Estimated by a model fitted to DFT

{"compound": "Nb₂AlC (0001)/NbPd₃ (112)", "method": "ML-r2SCAN+rVV10", "work of separation [J/m²]": 4.59}